Surrogate-model predictions:

LaPdSn (space group P-62m, hexagonal); ML-r2SCAN; ρ(300 K) 47 μΩ cm
KSr6Te8 (space group P21); ML-r2SCAN; ρ(300 K) 99 μΩ cm
BCPr2 (space group C2/m, monoclinic); ML-PBEsol; ρ(300 K) 56 μΩ cm
BeGdNbP3 (space group P3m1, trigonal); ML-r2SCAN; ρ(300 K) 56 μΩ cm
B4Co4Pr (space group P42/n, tetragonal); ML-PBEsol; ρ(300 K) 82 μΩ cm
Ac4Bi2SeY (space group Cmmm, orthorhombic); ML-r2SCAN; ρ(300 K) 62 μΩ cm
SiTi3Y2 (space group P-3m1, trigonal); ML-r2SCAN; ρ(300 K) 151 μΩ cm
Ag4In8Pr (space group I422, tetragonal); ML-PBEsol; ρ(300 K) 23.7 μΩ cm
LiCaFe2Ge2 (space group Pmn21); ML-r2SCAN; ρ(300 K) 86 μΩ cm
CIn2N4Y7 (space group P-3m1, trigonal); ML-r2SCAN; ρ(300 K) 41.1 μΩ cm
N2O2Sc3Ti (space group R-3m, rhombohedral); ML-r2SCAN; ρ(300 K) 37.7 μΩ cm
Ho3Sc5Al3CoPd3 (space group P21/m); ML-r2SCAN; ρ(300 K) 129 μΩ cm
Ge3NiSc (space group Cmmm, orthorhombic); ML-r2SCAN; ρ(300 K) 31.9 μΩ cm
Al10Cr (space group Immm, orthorhombic); ML-PBEsol with spin–orbit coupling; ρ(300 K) 23.8 μΩ cm
CeIrSi (space group P213, cubic); ML-PBEsol with spin–orbit coupling; ρ(300 K) 98 μΩ cm
Co6Ge2Si (space group Amm2, orthorhombic); ML-PBEsol; ρ(300 K) 86 μΩ cm
Sc3Se2S (space group P-3m1); ML-r2SCAN; ρ(300 K) 61 μΩ cm
GaLa5Pd2Tb (space group P4/mbm, tetragonal); ML-r2SCAN; ρ(300 K) 207 μΩ cm
HfLa (space group Pm-3m, cubic); ML-PBEsol; ρ(300 K) 57 μΩ cm
AlGe6In2Mg3Rb6 (space group Pccm, orthorhombic); ML-r2SCAN; ρ(300 K) 86 μΩ cm
Pr2GdSc3Ir9 (space group Pm-3m); ML-PBEsol with spin–orbit coupling; ρ(300 K) 15.5 μΩ cm
ILa2Mg2 (space group C2, monoclinic); ML-r2SCAN; ρ(300 K) 155 μΩ cm
NiTh (space group Cmcm, orthorhombic); ML-r2SCAN; ρ(300 K) 21.5 μΩ cm
PtNi4 (space group I4/m); ML-PBEsol; ρ(300 K) 3.81 μΩ cm